amorphous Sb48Te24Se28 (at.%) was studied in ML-r2SCAN+rVV10 (remark: a learned potential made the glass), where its dens. equals 5.66 g/cm3.

amorphous Co37Si63 (at.%) was studied in ML-r2SCAN+rVV10 (remark: a learned potential made the glass), where its dens. equals 5.53 g/cm3.

Within ML-DFT (r2SCAN), amorphous Ca67Mg27Zr6 (remark: a learned potential made the glass) is found to have a dens. of 2.05 g/cm3.

amorphous (HfO2)0.725(Al2O3)0.17(ZrO2)0.105 was studied in ML-r2SCAN+rVV10 (remark: a learned potential made the glass), where its dens. equals 7.70 g/cm3.